Estimates, from a fitted model

Columns: ML-estimated average volume per atom [Å³]; ML-estimated ΔH_f [eV/atom]
RbThCuTe3, 34.2, -1.1
YKU2H2O9, 13.71, -2.9
ThGe2, 22.9, -0.62
ThSiTe, 25.9, -1.1
K12PuMn2Se10, 32.9, -1.4
YbMg2U2, 27.1, 0.00
LiUP2, 18.53, -1.0
Th2AlGe2, 24.0, -0.74